Machine-learning estimates, not calculations

Q: What does ML-HSE06 hybrid DFT give for the (C_Hf–K_i) defect complex in monoclinic hafnium(IV) oxide (P2_1/c) (remark: shallow levels aren't counted)?
A: The transition level above valence band (-3/-4) is 5.59 eV.

Task: estimate the estimated HSE06 hybrid DFT result for Si on Ga's site next to Ta on Ga's site in β-Ga2O3 (C2/m) (remark: shallow levels aren't counted).
Answer: transition level above valence band (+3/+2) 3.09 eV